Machine-learning estimates, not calculations

{"formula": "cubic SiC (silicon carbide)", "sg": "F-43m, no. 216", "case": "diffusion of interstitial cobalt, 3C, net charge 0", "xc": "ML-predicted r²SCAN", "migration barrier [eV]": 1.77}
{"formula": "rhombohedral Al₂O₃ (alumina)", "sg": "R-3c, no. 167", "case": "diffusion of interstitial molybdenum, corundum, net charge 0", "xc": "ML-predicted r²SCAN", "migration barrier [eV]": 2.72}